Compound	Method	Remark	Effective work function (EWF) [eV]
Ta₃Zr/a-Al₂O₃ stack	ML-DFT (r2SCAN)	a learned potential made the glass; this method failed a lab check	3.73
NiPt/a-ZrO₂ stack	ML-DFT (r2SCAN)	a learned potential made the glass; this method failed a lab check	4.83
MoPt on amorphous SiO2	ML-DFT (r2SCAN)	a learned potential made the glass; this method failed a lab check	4.58
Be₃Ba/a-SiO₂ stack	ML-DFT (r2SCAN)	a learned potential made the glass; this method failed a lab check	2.83
BeGa on amorphous Al2O3 with 4.5 O/nm² between them	ML-DFT (r2SCAN)	a learned potential made the glass; this method failed a lab check	4.00
largely disordered HfRu on amorphous Al2O3	ML-DFT (r2SCAN)	a learned potential made the glass; this method failed a lab check	3.82
crystalline Au₃Zr/a-HfO₂ stack	ML-DFT (r2SCAN)	a learned potential made the glass; this method failed a lab check	4.06
largely disordered ReY/a-ZrO₂ stack	ML-DFT (r2SCAN)	a learned potential made the glass; this method failed a lab check	3.48
NiBa on amorphous SiO2	ML-DFT (r2SCAN)	a learned potential made the glass; this method failed a lab check	2.82
largely disordered Hf₃Be/a-SiO₂ stack	ML-DFT (r2SCAN)	a learned potential made the glass; this method failed a lab check	3.58
largely disordered AlLu/a-Al₂O₃ stack	ML-DFT (r2SCAN)	a learned potential made the glass; this method failed a lab check	3.32
SbPt/a-HfO₂ stack, interfacial oxygen 7 nm⁻²	ML-DFT (r2SCAN)	a learned potential made the glass; this method failed a lab check	5.58
SrTa/a-HfO₂ stack	ML-DFT (r2SCAN)	a learned potential made the glass; this method failed a lab check	3.24
crystalline MoAlC₂/a-HfO₂ stack	ML-DFT (r2SCAN)	a learned potential made the glass; this method failed a lab check	3.87
largely disordered TlPd/a-HfO₂ stack	ML-DFT (r2SCAN)	a learned potential made the glass; this method failed a lab check	4.33
IrY/a-HfO₂ stack, interfacial oxygen 2 nm⁻²	ML-DFT (r2SCAN)	a learned potential made the glass; this method failed a lab check	3.59